* WGeAs (#12), (201̄)-oriented surface: an ML model of the study of adsorption in HSE06+D4 (starting from r²SCAN's structures) adsorption energy of H by HSE06+D4 -0.6 eV
* Th₃Rh₃Ge₄ (#220), (110)-oriented surface: ML-RPBE adsorption energy of C by RPBE 2.3 eV